Estimated by a model fitted to DFT

Crystal, Theory, Remark, W_sep [J m⁻²]
La(111) on Ta2C(01−11) (anti-CdI2 structure), ML-estimated r2SCAN+rVV10, "this method has passed no lab check, and failed one on pairs that react", 2.64
Sr(001) coating on CaTiO3(100), ML-estimated r2SCAN+rVV10, this method failed a lab check: a work of adhesion's change between two substrates, 0.97
film of orthorhombic ZrSi2(010) on rhombohedral Sr3V2O8(01-12), ML-estimated r2SCAN+rVV10, this method failed a lab check: work of separation, 1.35
film of orthorhombic PtGe(001) on orthorhombic DyCl3(010), ML-estimated r2SCAN+rVV10, this method failed a lab check: work of separation, 0.41
I-4 Cu2ZnGeTe4(100) on Pbcm CaNb2O4(100), ML-estimated r2SCAN+rVV10, -, 1.31
I4/mmm Rb2HgO2(001) on F-43m ScNiSb(100), ML-estimated r2SCAN+rVV10, -, 0.86
film of cubic ErAs(100) on tetragonal Zr2Ni(211), ML-estimated r2SCAN+rVV10, -, 2.34
film of hexagonal K3Bi(10-11) on tetragonal Ca4P2O(110), ML-estimated r2SCAN+rVV10, -, 0.72